Estimates, from a fitted model

For each compound: ML-estimated highest phonon frequency [cm-1]; ML-estimated shear modulus [gigapascals]; ML-estimated volume per atom [Å^3]
Si$_2$TbW (Pnma, No. 62), 422, 84, 17.44
CdGa$_2$O$_7$Se, 979, 34.1, 12.97
AlIn$_4$N$_3$, 612, 53, 15.93
Te$_3$Co$_{5.9}$Cu$_{0.1}$Cl$_2$O$_{12}$, 757, 30.3, 14.38
AlLuO$_6$Tb$_2$, 739, 86, 12.36
Mn$_2$O$_{12}$Rb$_2$Te$_3$, 793, 44.2, 14.42
BaH$_{11}$C$_6$S, 3191, 5.9, 10.45
Cu$_2$H$_7$O$_{13}$P$_3$, 3257, 24.3, 9.87
Ca$_2$N$_3$Ta, 852, 55, 15.39
AuBr$_{16}$Nd$_2$Rb$_7$, 210, 6.3, 37.4
C$_2$NiRb$_2$, 1856, 13.7, 24.9
MnO$_3$P, 1107, 41.7, 11.83
PbErO3, 598, 54, 14.66
Hf$_{0.63}$Zr$_{0.37}$SiO$_4$, 1031, 108, 10.91
MoO$_7$PPr, 1203, 34.3, 13.68
Ca$_{0.9}$Eu$_{0.1}$H$_{1.96}$, 1268, 32.0, 12.84